Estimated by a model fitted to DFT

{"formula": "fluorite CaF2", "case": "Al_Ca substitution paired with P substituting for Ca", "xc": "ML-HSE06", "binding energy for E_F pinned at mid-gap [eV]": 0.34}
{"formula": "α-Al2O3", "case": "nearest-neighbour pair of substitutional Ca on the Al site and the Br-on-O substitution", "xc": "ML-HSE06", "Fermi-level-dependent binding energy at the valence band's top [eV]": 0.73}
{"formula": "diamond cubic Si", "sg": "Fd-3m", "case": "substitutional La on the Si site and an empty Si lattice site on neighbouring sites", "xc": "ML-predicted HSE06", "equilibrium binding energy at the valence band's top [eV]": 3.55}
{"formula": "α-quartz SiO2", "case": "Cu_i-Li_i pair", "xc": "surrogate HSE06", "binding energy (positive if they attract) (Fermi level at mid-gap) [eV]": -0.99}
{"formula": "wurtzite ZnO", "case": "first-neighbour pair formed by substitutional S on the O site and an extra C atom between lattice sites", "xc": "ML-HSE06", "binding energy (positive if they attract) (between neutral defects) [eV]": 0.01}
{"formula": "bixbyite In2O3", "case": "complex of carbon at an oxygen site and sulfur substituting for oxygen", "xc": "ML-predicted HSE06", "stabilization energy of the pair in C_O(+6) + S_O(+2) → C_O–S_O(+8) [eV]": -2.28}
{"formula": "In0.5Ga0.5As, with In and Ga in alternate (001) planes (the real alloy is mostly random)", "case": "Be on In's site next to Y on In's site", "xc": "estimated HSE06", "binding energy (positive if they attract) (Be_In(-1) + Y_In(0) → Be_In–Y_In(-1)) [eV]": 0.08}
{"formula": "3C-SiC", "sg": "F-43m", "case": "O on C's site next to Pd on Si's site", "xc": "estimated HSE06", "association energy for O_C(+2) + Pd_Si(-1) → O_C–Pd_Si(+1) [eV]": 2.18}
{"formula": "zinc-blende ZnSe", "case": "O-on-Se substitution paired with Cu substituting for Zn at nearest-neighbour distance", "xc": "ML-HSE06", "E_B (neutral) [eV]": 0.22}
{"formula": "crystalline InGaZnO4, with Ga and Zn ordered in rows", "case": "In monovacancy as a nearest neighbour of the Be-on-Zn substitution", "xc": "surrogate HSE06", "binding energy of the neutral pair [eV]": 0.18}
{"formula": "rutile TiO2", "case": "first-neighbour pair formed by a single Be atom replacing Ti and the N-on-O substitution", "xc": "surrogate HSE06", "binding energy (positive if they attract) (Be_Ti(-2) + N_O(-1) → Be_Ti–N_O(-3)) [eV]": -0.28}
{"formula": "β-Ga2O3", "sg": "C2/m", "case": "Se on the O site next to an O interstitial", "xc": "ML-HSE06", "energy released by the reaction Se_O(+4) + O_i(+1) → Se_O–O_i(+5) [eV]": 0.71}